According to ML-r²SCAN, cubic RaGaF7 [Pa-3, cubic] (remark: without LO-TO splitting) has a highest phonon wavenumber at q = 0 (without LO–TO splitting) of 596 cm^-1. At the ML-r²SCAN+rVV10 level, orthorhombic Ba2SrCa2CdCl12 [Cmc2_1, orthorhombic] (remark: without LO-TO splitting) shows a highest phonon wavenumber at q = 0 (without LO–TO splitting) of 279 cm^-1. At the ML-r²SCAN+rVV10 level, AgMg3S4 [Pm-3m] (remark: without LO-TO splitting) shows a highest phonon wavenumber at q = 0 (without LO–TO splitting) of 304 cm^-1. At the ML-PBEsol+U level, pyrochlore Lu2Ru2O7 (remark: without LO-TO splitting) shows a highest phonon wavenumber at q = 0 (without LO–TO splitting) of 727 cm^-1.